These calculated values have been blurred a little, so none is exact

{"formula": "orthorhombic Si2N2O", "case": "complex of a single F atom replacing O and the V_O defect at nearest-neighbour separation", "xc": "approximate HSE06", "defect-pair binding energy for F_O(-1) + v_O(-1) → F_O–v_O(-2) [eV]": 0.18}
{"formula": "tetragonal SnO", "case": "substitutional N on the O site immediately neighbouring In on the Sn sublattice", "xc": "approximate HSE06", "binding energy for In_Sn(-1) + N_O(-1) + h⁺ → In_Sn–N_O(-1) [eV]": -0.27}
{"formula": "HfO2", "sg": "Pca21", "case": "Ta occupying one Hf site and an extra H atom between lattice sites on neighbouring sites", "xc": "approximate HSE06", "remark": "some electrons of Ta_Hf–H_i(-5) may be the host's own; some electrons of Ta_Hf(-4) may be the host's own", "charge-conserving binding energy for Ta_Hf(-4) + H_i(-1) → Ta_Hf–H_i(-5) [eV]": 0.49}
{"formula": "2H-WS2", "case": "vacant W site and Nb on the W sublattice on neighbouring sites", "xc": "approximate HSE06", "binding energy of the complex formed via Nb_W(-1) + v_W(-1) → Nb_W–v_W(-2) [eV]": 0.22}
{"formula": "monoclinic ZrO2", "case": "nearest-neighbour configuration of one Hf atom in place of a host Zr atom and a single N atom replacing O", "xc": "approximate HSE06", "fixed-charge binding energy (q = +4) [eV]": -0.41}
{"formula": "zinc-blende GaAs", "case": "substitutional S on the As sublattice next to substitutional Te on the As sublattice", "xc": "approximate HSE06", "binding energy (positive if they attract) (S_As(+1) + Te_As(+1) → S_As–Te_As(+2)) [eV]": -0.61}
{"formula": "silicon", "case": "Ga_Si-Se_Si complex", "xc": "approximate HSE06", "binding energy (positive if they attract) (Ga_Si(-1) + Se_Si(+2) → Ga_Si–Se_Si(+1)) [eV]": 1.54}
{"formula": "wurtzite ZnO", "case": "Al_Zn-In_Zn complex", "xc": "approximate HSE06", "neutral binding energy [eV]": -0.61}
{"formula": "corundum (Al2O3)", "case": "Hf_Al-O_i complex", "xc": "approximate HSE06", "energy gain upon Hf_Al(+1) + O_i(0) → Hf_Al–O_i(+1) [eV]": 0.53}
{"formula": "β-Ga2O3", "case": "Al on Ga's site next to Be on Ga's site", "xc": "approximate HSE06", "neutral-state association energy [eV]": -0.07}
{"formula": "CuAu-I ordered InGaAs2", "sg": "P-4m2", "case": "Si-on-In substitution and Si occupying one In site side by side, an ordered alloy", "xc": "approximate HSE06", "binding energy when E_F lies at the conduction band's bottom [eV]": -0.46}
{"formula": "orthorhombic YF3", "case": "Sn(i) in the 0 charge state", "xc": "approximate r2SCAN", "migration barrier (along [0 1 0]) [eV]": 1.03}
{"formula": "anatase (TiO2)", "case": "Al at a site normally held by Ti paired with the N_O substitutional defect at nearest-neighbour distance", "xc": "approximate HSE06", "remark": "Al_Ti–N_O(+6) may not be converged; the host may rearrange around N_O(+7); N_O(+7) may not be converged", "complex binding energy, Al_Ti(-1) + N_O(+7) → Al_Ti–N_O(+6) [eV]": 1.8}
{"formula": "α-quartz SiO2", "case": "C on the O site paired with a Hf_Si substitution", "xc": "approximate HSE06", "remark": "C_O–Hf_Si(-1) has rearranged away from the named sites; C_O–Hf_Si(-2) has rearranged away from the named sites", "transition level above valence band (-1/-2) [eV]": 5.86}
{"formula": "zinc-blende GaP", "case": "O on P's site", "xc": "approximate HSE06", "0/-1 level, VBM-referenced [eV]": 1.35}
{"formula": "rutile GeO2", "case": "Al on Ge's site next to Al on Ge's site", "xc": "approximate HSE06", "energy lowering upon pairing, Al_Ge(-1) + Al_Ge(0) → Al_Ge–Al_Ge(-1) [eV]": 0.08}
{"formula": "bixbyite Sc2O3", "case": "N on the O site next to a H atom at an interstitial site", "xc": "approximate HSE06", "binding energy (positive if they attract) (N_O(-1) + H_i(-1) → N_O–H_i(-2)) [eV]": -0.31}
{"formula": "zinc-blende AlAs", "case": "O on As's site next to O on As's site", "xc": "approximate HSE06", "remark": "the host may rearrange around O_As–O_As(0)", "transition level for +2/0 relative to the VBM [eV]": 0.85}
{"formula": "LaAlO3", "case": "Hf_i^+4, rhombohedral", "xc": "approximate HSE06", "remark": "In r2SCAN a form with the displaced host atom further from the guest, or the host further rearranged, lies up to 0.5 eV below the lowest compact form", "hopping barrier for long-range diffusion (in all three dimensions) [eV]": 3.91}
{"formula": "rock-salt MgO", "case": "F atom at an interstitial site, q = +1", "xc": "approximate HSE06", "remark": "At the highest saddle the closed shell isn't the lowest electronic state", "hopping barrier for long-range diffusion (in all three dimensions) [eV]": 3.11}
{"formula": "fluorite CaF2", "case": "V_F-V_F complex", "xc": "approximate HSE06", "ε(0/-1) − E_V [eV]": 8.34}
{"formula": "C", "sg": "Fd-3m", "case": "Ge in place of one C atom paired with Si on the C site", "xc": "approximate HSE06", "E(+1/0) − E_VBM [eV]": 0.42}
{"formula": "SnO2", "sg": "P42/mnm", "case": "vacancy-mediated Sc diffusion, rutile, on Sn's site, paired with a vacancy of Sn, charge -5", "xc": "approximate r2SCAN", "remark": "r2SCAN's barrier changed by -0.33 eV from the smaller supercell to the larger, so it may not be converged in the cell's size; The guest and the vacancy have formal charges of one sign, so they may repel, and be kept together only by the definition", "kinetic barrier to long-range diffusion (in all three dimensions) [eV]": 2.35}
{"formula": "cubic Y2O3", "case": "N on the O site beside a F_O substitution", "xc": "approximate HSE06", "remark": "F_O–N_O(+5) may not be converged", "energy released by the reaction F_O(+1) + N_O(+4) → F_O–N_O(+5) [eV]": -1.19}
{"formula": "bulk hexagonal BN", "case": "first-neighbour pair formed by Mg occupying one B site and Si at a site normally held by B", "xc": "approximate HSE06", "ε(+1/0) − E_V [eV]": 1.24}
{"formula": "Rh", "sg": "Fm-3m", "case": "Cu_Rh with a neighbouring V_Rh, fcc", "xc": "approximate r2SCAN", "migration barrier (in all three dimensions) [eV]": 1.62}
{"formula": "4H-SiC", "sg": "P63mc", "case": "Si_C substitutional defect as a nearest neighbour of substitutional Mg on the Si site", "xc": "approximate HSE06", "energy of the -1/-2 transition above the valence band top [eV]": 2.2}
{"formula": "bulk 2H-WSe2", "case": "oxygen substituting for selenium next to rhenium at a tungsten site", "xc": "approximate HSE06", "transition level above valence band (0/-1) [eV]": 1.51}
{"formula": "HfZrO4", "sg": "Pc", "case": "La-on-Hf substitution with La occupying one Hf site as its nearest neighbour, an ordered alloy", "xc": "approximate HSE06", "remark": "La_Hf–La_Hf(-2) can rearrange into a lower defect; La_Hf–La_Hf can rearrange into a lower defect", "binding energy (positive if they attract) (La_Hf(-1) + La_Hf(-1) → La_Hf–La_Hf(-2)) [eV]": -0.24}
{"formula": "cubic In2O3", "case": "aluminum substituting for indium next to gallium on the indium site", "xc": "approximate HSE06", "position of the +1/0 level above the VBM [eV]": 1.18}
{"formula": "2H-AlN", "case": "Be on Al's site next to Li on Al's site", "xc": "approximate HSE06", "equilibrium binding energy at the conduction band's bottom [eV]": -1.12}
{"formula": "HfSiO4", "sg": "I41/amd", "case": "0 state of Ag interstitial, zircon-type, unpaired electrons: 1", "xc": "approximate r2SCAN", "long-range migration barrier (along [0 0 1]) [eV]": 0.16}